Machine-learning estimates, not calculations

| Formula | Functional | Remark | Result |
|---|---|---|---|
| Cu(001)/Al2SiO5(001) | ML-r²SCAN+rVV10 | this method failed a lab check: a work of adhesion's change between two substrates | work of interfacial separation per unit area 0.83 J/m² |
| P4/mmm Sr2Nb5O9(001) on Fm-3m Ni(111) | ML-r²SCAN+rVV10 | - | interface separation energy 1.96 J/m² |
| V3Sb(110) [Pm-3n]/Ti(10-10) [P6_3/mmc] interface | ML-r²SCAN+rVV10 | - | interface separation energy 5.08 J/m² |
| Mg(0001) on CaSnO3(001) (orthorhombic perovskite structure) | ML-r²SCAN+rVV10 | this method failed a lab check: a work of adhesion's change between two substrates | work of interfacial separation per unit area 3.11 J/m² |